These calculated values have been blurred a little, so none is exact.

Estimated hole barrier from NiFe2O4 into SiC for orthorhombic NiFe2O4(101) [spinel (111)]/4H SiC(10-10) (approximate r2SCAN+rVV10 with HSE06 band edges): -0.68 eV.
The approximate r2SCAN+rVV10 with HSE06 band edges hole barrier from Cu2ZnSnS4 into NaMgF3 for kesterite Cu2ZnSnS4(100)/orthorhombic perovskite NaMgF3(010) is 3.4 eV.
Result for cubic FeSi(110)/spinel MgSc2S4(110), approximate r2SCAN+rVV10 with HSE06 band edges level, hole barrier from FeSi into MgSc2S4: 2.21 eV.
For a system consisting of P63/mmc MgMoN2(10-12) on Pbam PbZrO3(001), the approximate r2SCAN+rVV10 with HSE06 band edges hole barrier from MgMoN2 into PbZrO3 is 2.4 eV.
Method: approximate r2SCAN+rVV10 with HSE06 band edges; property: hole barrier from InTaO4 into Sc2O3; structure: P2/c InTaO4(010) on Ia-3 Sc2O3(100); value: about -0.24 eV.
With approximate r2SCAN+rVV10 with HSE06 band edges, the hole barrier from Ba3As2O8 into La2O3 for R-3m Ba3As2O8(01-12) on Ia-3 La2O3(110) is about -0.6 eV.
For half-Heusler YPtSb(110)/tetragonal Pb2ZrTiO6(100) [perovskite (110)], the hole barrier from YPtSb into Pb2ZrTiO6 at the approximate r2SCAN+rVV10 with HSE06 band edges level of theory is 3.0 eV.
In the approximate r2SCAN+rVV10 with HSE06 band edges description of SiO2(101) [P41212]/monoclinic Ta2O5(100), the hole barrier from SiO2 into Ta2O5 is about -0.7 eV.
At the approximate r2SCAN+rVV10 with HSE06 band edges level, the hole barrier from Hf2N2S into BeS for P-3m1 Hf2N2S(01-11) on F-43m BeS(110) is 0.63 eV.
The hole barrier from Bi2Al4O9 into GeSe for mullite-type Bi2Al4O9(010)/orthorhombic GeSe(001), according to approximate r2SCAN+rVV10 with HSE06 band edges, is -2.25 eV.
In this work, the hole barrier from NaErS2 into SrTe for rhombohedral NaErS2(0001)/cubic SrTe(100) (remark: 4f levels left out) at the approximate r2SCAN+rVV10 with HSE06 band edges level is -0.24 eV.
Evaluating the hole barrier from ZnSb into Ga2AsP for Pbca ZnSb(100) on P-4m2 Ga2AsP(001) [zincblende (100)] with approximate r2SCAN+rVV10 with HSE06 band edges gives about 1.00 eV.
Q: What is the approximate r2SCAN+rVV10 with HSE06 band edges hole barrier from MoSe2 into Mg4Ta2O9 for hexagonal MoSe2(0001)/trigonal Mg4Ta2O9(0001)? A: about 1.1 eV.
According to approximate r2SCAN+rVV10 with HSE06 band edges, the hole barrier from RbNdS2 into Ba3P14 for rhombohedral RbNdS2(10-11)/monoclinic Ba3P14(10-1) (remark: 4f levels left out) equals about -0.94 eV.
In the approximate r2SCAN+rVV10 with HSE06 band edges description of C2/c Ta2O5(110) on I41/amd TaBO4(110), the hole barrier from Ta2O5 into TaBO4 is 2.33 eV.
